Surrogate-model predictions

crystal, space group, system, method, remark, result
wurtzite ZnO, -, extra Na atom between lattice sites adjacent to a single F atom replacing O, ML-HSE06, -, binding energy of the neutral pair -0.53 eV
β-Ga2O3, -, Sb on Ga's site next to Si on Ga's site, ML-estimated HSE06, -, binding energy (Fermi level at mid-gap) -0.56 eV
CuAu-I ordered InGaAs2, P-4m2, "Al_Ga substitution paired with Cl substituting for As, an ordered alloy", ML-HSE06, shallow levels aren't counted, thermodynamic charge transition level (+2/0) from the valence band 0.5 eV
4H-SiC, -, complex of Al in place of one Si atom and F replacing a C atom, estimated HSE06, -, binding energy for E_F pinned at mid-gap 1.39 eV